Estimated by a model fitted to DFT

formula & method & remark & result \\
\hline
orthorhombic PtGe(001)/CsCl-type NdCd(100) junction & surrogate r2SCAN+rVV10 & - & work of interfacial separation 3.24 J/m2 \\
CsCl-type SmRh(100)/β-Mo2N(101) junction & surrogate r2SCAN+rVV10 & - & work of interfacial separation 4.71 J/m2 \\
monoclinic Pd7Se2(100)/cubic LaRu2(111) junction & surrogate r2SCAN+rVV10 & - & work of interfacial separation 3.47 J/m2 \\
Li(110) on SrO-ended SrTiO3(001) (cubic perovskite structure) & surrogate r2SCAN+rVV10 & this method failed a lab check: a work of adhesion's change between two substrates & work of separation (WoS) 0.92 J/m2 \\
rhombohedral La4Ti3O12(10-14)/cubic MgSe(100) junction & surrogate r2SCAN+rVV10 & - & work of interfacial separation 0.68 J/m2 \\
cubic PbS(100)/cubic SrTiO3(110) junction & surrogate r2SCAN+rVV10 & - & work of interfacial separation 0.68 J/m2 \\
cubic FeNi3(111)/hexagonal Mg(0001) junction & surrogate r2SCAN+rVV10 & - & work of interfacial separation 2.8 J/m2 \\
Pm-3m TmAu(110) on Fm-3m Al(110) & surrogate r2SCAN+rVV10 & - & work of interfacial separation 2.28 J/m2 \\
orthorhombic FeAl6(001)/tetragonal HfSiS(001) junction & surrogate r2SCAN+rVV10 & - & work of interfacial separation 0.7 J/m2 \\
interface between Zn(0001) and BaO-terminated cubic perovskite-structured BaZrO3(001) & surrogate r2SCAN+rVV10 & this method failed a lab check: a work of adhesion's change between two substrates & work of separation (WoS) 0.79 J/m2 \\
CsCl-type TmTl(111)/TiO2(101) [P4_2/mnm] junction & surrogate r2SCAN+rVV10 & this method failed a lab check: work of separation & work of interfacial separation 2.71 J/m2 \\
tetragonal CuAu(001)/tetragonal AgInSe2(110) junction & surrogate r2SCAN+rVV10 & this method failed a lab check: work of separation & work of interfacial separation 1.73 J/m2 \\
I41/amd YSi2(001) on Fm-3m Co2MnSi(211) & surrogate r2SCAN+rVV10 & - & work of interfacial separation 3.47 J/m2 \\
fcc Th(100)/HfO2(010) [Pbca] junction & surrogate r2SCAN+rVV10 & this method failed a lab check: work of separation & work of interfacial separation 2.59 J/m2 \\
hexagonal Sc5Ge3(0001)/rhombohedral PtTe(0001) junction & surrogate r2SCAN+rVV10 & - & work of interfacial separation 1.84 J/m2 \\
I4/mmm MoSi2(001) on Pmn21 Te2SO7(010) & surrogate r2SCAN+rVV10 & this method failed a lab check: work of separation & work of interfacial separation 1.01 J/m2 \\
cubic CoGa(110)/cubic SrCl2(111) junction & surrogate r2SCAN+rVV10 & this method failed a lab check: work of separation & work of interfacial separation 0.31 J/m2 \\
L21 Co2MnAl(110)/cubic ZnAl2O4(110) junction & surrogate r2SCAN+rVV10 & this method failed a lab check: work of separation & work of interfacial separation 1.7 J/m2 \\
bcc Na(110)/cubic LaTe(100) junction & surrogate r2SCAN+rVV10 & - & work of interfacial separation 0.43 J/m2 \\
tetragonal PdHg(110)/zinc-blende ZnTe(111)A junction & surrogate r2SCAN+rVV10 & this method failed a lab check: work of separation & work of interfacial separation 0.82 J/m2 \\
orthorhombic InS(100)/rock-salt LiI(100) junction & surrogate r2SCAN+rVV10 & - & work of interfacial separation 0.17 J/m2 \\
interface between Os(0001) and Ti-terminated 211 MAX-structured Ti2AlN(0001) & surrogate r2SCAN+rVV10 & this method has passed no lab check, and failed one on pairs that react & work of separation (WoS) 5.99 J/m2 \\
cubic TiC(100)/anti-ThCr2Si2-type Gd2BiO2(001) junction & surrogate r2SCAN+rVV10 & - & work of interfacial separation 2.6 J/m2 \\
bcc Li(111)/tetragonal NbAs(001) junction & surrogate r2SCAN+rVV10 & - & work of interfacial separation 2.43 J/m2 \\